Estimates for ideal, clean interfaces

At the estimated r2SCAN+rVV10 level, Ru(0001) on Sc-ended ScB2(0001) (aluminium diboride structure) (remark: this method has passed no lab check, and failed one on pairs that react) shows a work of interfacial separation per unit area of 4.57 J m⁻².
At the estimated r2SCAN+rVV10 level, the Sn(110) [I41/amd]/BaMoO4(001) [I41/a] interface (remark: this method failed a lab check: work of separation) shows an interface separation energy of 0.34 J m⁻².